Approximate values: calculated results with some random noise added.

For largely disordered IrTi/amorphous HfO₂ (remark: a learned potential made the glass), the approximate r2SCAN meta-GGA unrelaxed W_sep is 3.90 J/m2.
Approximate r2SCAN meta-GGA puts the unrelaxed W_sep for Ru₃Al/amorphous Al₂O₃ (remark: a learned potential made the glass) at about 1.9 J/m2.
For Ag₃In/amorphous HfSiO₄ (remark: a learned potential made the glass), we find the approximate r2SCAN meta-GGA unrelaxed W_sep to be about 0.23 J/m2.
Q: What is the approximate r2SCAN meta-GGA unrelaxed W_sep for crystalline WAlN₂/amorphous ZrO₂, with 4.5 interfacial O atoms per nm² (remark: a learned potential made the glass)? A: about 5.11 J/m2.
Within approximate r2SCAN meta-GGA, the unrelaxed W_sep for crystalline W₃Ir/amorphous ZrO₂, with 4.5 interfacial O atoms per nm² (remark: a learned potential made the glass) comes to about 3.4 J/m2.
We consider monolayer α-In₂Se₃ (tetrahedral In down) supported on PtTe₂, for which the approximate r2SCAN+rVV10 unrelaxed work of adhesion is 0.45 J/m2.
The table lists the approximate r2SCAN meta-GGA unrelaxed W_sep for crystalline Mo₃TaC₄/amorphous ZrO₂, with 7 interfacial O atoms per nm² (remark: a learned potential made the glass) as about 2.85 J/m2.
The approximate r2SCAN+rVV10 value of the unrelaxed work of adhesion for monolayer ZrS₂ supported on Nb(110) is 2.8 J/m2.
Modelling crystalline Ir3Ta on amorphous HfO2 with 2 O/nm² between them (remark: a learned potential made the glass) with approximate r2SCAN meta-GGA, one finds that the unrelaxed W_sep is about 3.72 J/m2.
Question: For monolayer GeSe on Al(111), what is the unrelaxed work of adhesion in approximate r2SCAN+rVV10? Answer: about 1.1 J/m2.
